Approximate values from a learned model (not calculations).

Compound; Space group; Functional; Predicted bandgap energy [eV]
tetragonal bismuthyl chloride; P4/nmm, tetragonal; ML-HSE06+D3; 3.62